1. PbSe$_2$ (lead diselenide) (space group P6$_3$mc): ML-r2SCAN+rVV10 elastic shear modulus 13.3 GPa
2. cubic CaO(100) with a cubic Ge(110) overlayer: ML-r2SCAN+rVV10 (remark: this method failed a lab check) ideal work of separation (W$_{sep}$) 0.59 J/m^2
3. rock salt-structured SrO(110)/Cu(001) interface: ML-r2SCAN+rVV10 with HSE06 band edges Schottky barrier height for electrons 1.71 eV
4. bct indium metal, single cobalt impurity atom: ML-r²SCAN solution energy E$_{sol}$ (elemental solute reference) 1.48 eV